Predictions of a model fitted to DFT for real and hypothetical materials (not calculations).

ML-r2SCAN predicts that Nb3V8Mo (P3m1) has a lowest plasmon of 10.6 eV. ML-r2SCAN+rVV10 predicts that BaCaZn (Cmcm) has a lowest plasmon of 8.5 eV. ML-r2SCAN predicts that Y$_{5}$Se$_{8}$ (P$\bar{3}$m1) has a lowest plasmon of 7.1 eV. ML-r2SCAN gives PrCu3ZnC (P6/mmm) a lowest plasmon of 12.9 eV. ML-r2SCAN gives Li$_{6}$Sc$_{4}$NiH$_{8}$Rh$_{2}$ (Cm) a lowest plasmon of 11.5 eV. ML-r2SCAN predicts that MgAg$_{3}$ (Pmmn) has a lowest plasmon of 7.2 eV. ML-r2SCAN gives NbCo6Ge4Si2 (P6/mmm) a lowest plasmon of 20.7 eV. ML-r2SCAN gives LaTh$_{2}$SnGe$_{3}$ (Pnma) a lowest plasmon of 14.0 eV. ML-r2SCAN gives ZrVP (P4/nmm) a lowest plasmon of 19.7 eV. ML-r2SCAN predicts that SrMo$_{2}$Sn$_{2}$Cr (P4/mmm) has a lowest plasmon of 14.8 eV. ML-r2SCAN predicts that F$_{2}$Ir$_{4}$CoAs$_{3}$ (P$\bar{4}$m2) has a lowest plasmon of 20.0 eV. ML-r2SCAN predicts that O$_{2}$PdAgP$_{2}$ (P$\bar{6}$m2) has a lowest plasmon of 5.7 eV.